# Surrogate-model predictions for possibly hypothetical materials (not simulated directly)

1. Zn<sub>3</sub>Ir<sub>2</sub>Y (space group #191), neutral Ir monovacancy (V<sub>Ir</sub>), Ir-rich conditions: ML-r2SCAN+rVV10 formation energy 0.83 eV
2. Cu<sub>2</sub>Mg<sub>3</sub>Sr (space group #191), neutral Sr monovacancy (V<sub>Sr</sub>), Sr-rich conditions: ML-r2SCAN meta-GGA formation energy 2.06 eV
3. LiSr2InSb2Se (space group P2/m), neutral Se vacancy, Se-rich: ML-r2SCAN meta-GGA formation energy 5.04 eV
4. AgTi<sub>24</sub>Hf<sub>18</sub>Na<sub>2</sub>N<sub>12</sub> (space group #2), neutral Ag monovacancy (V<sub>Ag</sub>), Ag-rich conditions: ML-r2SCAN+rVV10 formation energy 1.63 eV
5. Sb<sub>2</sub>AsS<sub>2</sub> (space group #12), neutral As monovacancy (V<sub>As</sub>), As-rich conditions: ML-r2SCAN+rVV10 formation energy 1.58 eV
6. AlRu (space group #221), neutral Al monovacancy (V<sub>Al</sub>), Al-rich conditions: ML-r2SCAN meta-GGA formation energy 4.40 eV
7. CrAg2 (space group Immm), neutral Cr vacancy, Cr-rich: ML-r2SCAN meta-GGA formation energy 0.99 eV
8. GeS (space group #53), neutral S monovacancy (V<sub>S</sub>), S-rich conditions: ML-r2SCAN meta-GGA formation energy 2.43 eV
9. YAgSb2 (space group P4/nmm), neutral Y vacancy, Y-rich: ML-r2SCAN meta-GGA formation energy 4.26 eV
10. Sc<sub>6</sub>GeN<sub>5</sub> (space group #12), neutral N monovacancy (V<sub>N</sub>), N-rich conditions: ML-r2SCAN meta-GGA formation energy 4.14 eV
11. HfTa2Nb2Fe12Os2 (space group C2/m), neutral Nb vacancy, Nb-rich: ML-r2SCAN meta-GGA formation energy 3.05 eV
12. SrCaCoO3 (space group C2/m), neutral O vacancy, O-rich: ML-r2SCAN meta-GGA formation energy 4.91 eV
13. Y2Ag2Se3S (space group Cm), neutral Se vacancy, Se-rich: ML-r2SCAN meta-GGA formation energy 2.65 eV
14. monoclinic S1 Se1 Sn3 Te1 (space group P21/m, no. 11), neutral Sn vacancy (VSn), μ_Sn at the Sn-rich limit: ML-r2SCAN+rVV10 formation energy 0.95 eV
15. Pd5BSe (space group P4/mmm), neutral B vacancy, B-rich: ML-r2SCAN meta-GGA formation energy 0.37 eV
16. SiAl5O9 (space group P321), neutral O vacancy, O-rich: ML-r2SCAN meta-GGA formation energy 6.15 eV
17. ordered Ba<sub>0.75</sub>Sr<sub>0.25</sub>S (space group #65), neutral Sr monovacancy (V<sub>Sr</sub>), Sr-rich conditions: ML-r2SCAN+rVV10 formation energy 7.88 eV
18. PdIr<sub>4</sub>La<sub>6</sub> (space group #121), neutral Ir monovacancy (V<sub>Ir</sub>), Ir-rich conditions: ML-r2SCAN meta-GGA formation energy 1.20 eV
19. Li24Ti9Ga2O31 (space group C2), neutral O vacancy, O-rich: ML-r2SCAN+U formation energy 5.70 eV
20. Ga<sub>2</sub>MgTeSe<sub>6</sub> (space group #15), neutral Se monovacancy (V<sub>Se</sub>), Se-rich conditions: ML-r2SCAN+rVV10 formation energy 1.20 eV
21. Zn<sub>2</sub>Sb<sub>6</sub>Te<sub>4</sub>O<sub>5</sub>S<sub>2</sub> (space group #164), neutral Zn monovacancy (V<sub>Zn</sub>), Zn-rich conditions: ML-r2SCAN+rVV10 formation energy 2.41 eV
22. SnBiCa<sub>2</sub>O<sub>6</sub> (space group #146), neutral O monovacancy (V<sub>O</sub>), O-rich conditions: ML-r2SCAN meta-GGA formation energy 1.95 eV
23. PdZnSr<sub>3</sub>O<sub>6</sub> (space group #167), neutral O monovacancy (V<sub>O</sub>), O-rich conditions: ML-r2SCAN meta-GGA formation energy 2.84 eV
24. YNaSiO<sub>4</sub> (space group #62), neutral O monovacancy (V<sub>O</sub>), O-rich conditions: ML-r2SCAN meta-GGA formation energy 6.22 eV